Estimates from a network trained on simulations for materials that may not exist (not calculations):

[ML-DFT (LDA)] Cu4Zn8CeSr4Ba7Si12 (0001) surface [P3m1]: work function φ = 2.06 eV
[ML-r2SCAN+rVV10] Os(0001) on Nb-ended Nb2AlC(0001) (211 MAX structure) (remark: this method failed a lab check): ideal work of separation = 6.16 J m⁻²